- SrS2(100) [I4/mcm] covered by V3Sb(100) [Pm-3n], coincidence cell 2: ML-r²SCAN+rVV10 (remark: this method failed a lab check) work of separation 2.62 J/m²
- GaN(111)A [F-43m] covered by PtSe2(0001) [P-3m1], coincidence cell 2: ML-r²SCAN+rVV10 (remark: this method failed a lab check) work of separation 0.96 J/m²
- Fm-3m Au(110) on Fm-3m LiF(100): ML-r²SCAN+rVV10 (remark: this method failed a lab check) work of separation 0.43 J/m²
- P63mc GaN(11-20) on P63/mmc Hf3Al3C5(0001): ML-r²SCAN+rVV10 (remark: this method failed a lab check) work of separation 2.85 J/m²
- ZnAs(010) [Pbca] covered by CaMnO3(010) [Pnma]: ML-r²SCAN+rVV10 (remark: this method failed a lab check) work of separation 1.59 J/m²
- CuAlSe2(101) [I-42d] covered by PdAs2(110) [Pa-3]: ML-r²SCAN+rVV10 (remark: this method failed a lab check) work of separation 0.83 J/m²
- Bi2GeTe4(0001) [R-3m] covered by ZrO2(111) [Fm-3m]: ML-r²SCAN+rVV10 (remark: this method failed a lab check) work of separation 0.32 J/m²
- Fm-3m PaN(100) on P42/mnm SnO2(110): ML-r²SCAN+rVV10 (remark: this method failed a lab check) work of separation 2.94 J/m²